Surrogate-model predictions for known or invented materials (not simulated directly):

ML-r2SCAN gives TlEr3Te2 [Immm] a sunlight absorbed by an opaque piece of 56 %.